Surrogate-model predictions

Q: What does ML-HSE06 give for the F_O-Sn_Al complex in α-Al2O3 (remark: shallow levels aren't counted)?
A: The location of ε(+2/0) above the valence band edge is 4.84 eV.

Q: What does ML-predicted HSE06 give for the Cl_O-F_i complex in wurtzite BeO [P63mc] (remark: shallow levels aren't counted)?
A: The transition level above valence band (+1/0) is 1.7 eV.

Task: estimate the ML-HSE06 result for a complex of potassium in place of one zinc atom and lanthanum at a zinc site in InGaZnO4 [P2/m] (an ordered alloy).
Answer: binding energy of the neutral pair 2.73 eV

Q: What does ML-estimated HSE06 give for mobile interstitial Nb with charge -1 in 4H-SiC?
A: The long-range migration barrier is 2.52 eV.

Q: What does ML-HSE06 give for the Si_N substitutional defect directly beside the Mn_Al substitutional defect in wurtzite AlN?
A: The binding energy (positive if they attract) (Mn_Al(+1) + Si_N(+2) → Mn_Al–Si_N(+3)) is 1.91 eV.

Task: estimate the surrogate HSE06 result for B substituting for Zr next to a Cd atom occupying a Zr site in monoclinic ZrO2.
Answer: charge-neutral pair binding energy 1.27 eV

Task: estimate the ML-predicted HSE06 hybrid DFT result for a vanadium interstitial defect adjacent to N substituting for O in β-Ga<sub>2</sub>O<sub>3</sub> [No. 12] (remark: shallow levels aren't counted).
Answer: transition level ε(+/0) measured from the VBM 3.69 eV

Task: estimate the surrogate HSE06 result for interstitial Ge diffusion in ZnSe [F-43m] (zinc-blende, charge +2).
Answer: migration enthalpy 1.16 eV

Q: What does ML-HSE06 give for the Sc_Ga-N_i complex in zinc-blende GaAs?
A: The binding energy, neutral complex from neutral partners is 0.39 eV.

Task: estimate the estimated HSE06 result for Si-site Al adjacent to a vanadium interstitial in alpha-quartz SiO₂ [P3₂21] (remark: shallow levels aren't counted).
Answer: double acceptor level (1−/2−) above Ev 7.68 eV

Q: What does surrogate r2SCAN give for F substituting C and migrating via a C vacancy in TiC (rock-salt)?
A: The activation energy for migration is 3.31 eV.

Q: What does ML-HSE06 give for Al on Hf's site next to B on Zr's site in HfZrO4 [Pc] (an ordered alloy)?
A: The energy gain upon Al_Hf(0) + B_Zr(+1) → Al_Hf–B_Zr(+1) is 1.26 eV.

Q: What does ML-HSE06 give for a complex of a Sc_Hf substitution and Te replacing an O atom in monoclinic HfO2 [P21/c] (remark: shallow levels aren't counted)?
A: The +5/+3 level below the conduction band minimum is 4.57 eV.

Q: What does estimated r2SCAN give for the Ti_Zn–V_Zn complex, q = -2 in ZnO [P63mc] (wurtzite)?
A: The migration barrier is 1.36 eV.

Task: estimate the estimated HSE06 result for a Sc_Si substitution next to Si substituting for N in β-Si3N4 (remark: shallow levels aren't counted).
Answer: thermodynamic 0/-2 level above the valence band 3.87 eV

Q: What does ML-r2SCAN give for the interstitial Lu atom [+3] in In2O3 [Ia-3] (bixbyite)?
A: The migration energy is 1.84 eV.